Approximate values from a learned model for possibly hypothetical materials:

Crystal & Space group & Theory & Absorption threshold for vertical transitions at α = 10 μm⁻¹ [eV] \\
\hline
Rb$_{2}$NaNdF$_{6}$ & Fm$\bar{3}$m & ML-r²SCAN shifted to the HSE06 gap & 9.54 \\